Read every value below as a machine-learned estimate of what the stated method would give, not as a calculation or measurement. Some random noise has been added.

ML-DFT (r2SCAN) | the N_Si substitutional defect sitting between the Be film and the Si (110) surface (remark: an idealized interface) | interfacial segregation energy | -2.7 eV
ML-DFT (r2SCAN) predicts the best-site segregation energy for nitrogen on the Si sublattice at the interface of Tm0.7Al0.3O0.91N0.39 on SiGe3 (001) (remark: an idealized interface; a learned potential made the glass) to be about -1.93 eV.
The ML-DFT (r2SCAN) minimum segregation energy (interface minus semiconductor interior, at the most favourable site) for an interface between Nb3Rh and Si (110) containing selenium occupying one Si site (remark: an idealized interface) is -1.99 eV.
Question: For substitutional magnesium at the boundary between Ge (110) and a film of CaGe (remark: an idealized interface), what is the bulk-to-interface segregation energy in ML-DFT (r2SCAN)? Answer: -0.77 eV.
The bulk-to-interface transfer energy (dopant energy at the best interface site minus that in the semiconductor) obtained with ML-DFT (r2SCAN) for carbon substituting for Ge at the Ge (110) face beneath a layer of W (remark: an idealized interface) is -0.91 eV.
System: the magnesium-on-Si substitution at the Si (100) face beneath a layer of PdGe (MnP type) (remark: an idealized interface); functional: ML-DFT (r2SCAN); interface segregation energy: about -2.9 eV.
What does ML-DFT (r2SCAN) give for the best-site segregation energy of a substitutional aluminum atom sitting between the Ti2Ga3 film and the Si (100) surface (remark: an idealized interface)? -1.3 eV.
With exchange and correlation described by ML-DFT (r2SCAN), the bulk-to-interface transfer energy (dopant energy at the best interface site minus that in the semiconductor) for interstitial fluorine located at the Si (111)/Sb (arsenic type) boundary (remark: an idealized interface) is -1.83 eV.
Estimated interfacial segregation energy for silver at an interstitial site in the interfacial region of OsB2/Ge (100) (remark: an idealized interface) (ML-DFT (r2SCAN)): about -1.5 eV.
If ML-DFT (r2SCAN) is used for nitrogen at a site normally held by Ge at the boundary between Ge (111) and a film of PdSi (remark: an idealized interface), the resulting interfacial segregation energy is -1.79 eV.
In this work, the segregation energy (best interface site versus semiconductor bulk, negative values favour pile-up) for interstitial chlorine at the boundary between Si (100) and a film of HfMo2 (relaxed from COD 1522747) (remark: an idealized interface) at the ML-DFT (r2SCAN) level is -4.47 eV.
The ML-DFT (r2SCAN) number for the interfacial dopant segregation energy of the Er5Si3/Si (111) heterointerface hosting an interstitial lithium atom (remark: an idealized interface) is 0.02 eV.
With exchange and correlation described by ML-DFT (r2SCAN), the solute segregation energy (energy with the dopant at its preferred interface site less that with it in the semiconductor) for the Cu_i defect where La meets Ge (110) (remark: an idealized interface) is about -2.20 eV.
For an extra chromium atom between lattice sites at the junction of TiRh3 and SiGe (110) (remark: an idealized interface), we find the ML-DFT (r2SCAN) segregation energy to be -1.69 eV.
ML-DFT (r2SCAN) | the Mo3Ga (relaxed from COD 4003990)/Si (100) interface with a single nickel interstitial (remark: an idealized interface) | dopant segregation energy | -1.98 eV
In this work, the energy of segregation (dopant at the optimal interface site minus dopant in the semiconductor) for one copper atom in an interstitial position sitting between the Y film and the Si (111) surface (remark: an idealized interface) at the ML-DFT (r2SCAN) level is -2.3 eV.
Within ML-DFT (r2SCAN), the bulk-to-interface segregation energy for zinc on a host lattice site at the boundary between Si (110) and a film of CaSi (remark: an idealized interface) comes to -1.6 eV.
According to ML-DFT (r2SCAN), the segregation energy (minimum dopant energy over interface sites minus its energy within the semiconductor) for tin on the Si sublattice at the junction of Ti5Si3 and SiGe (100) (remark: an idealized interface) equals -0.5 eV.
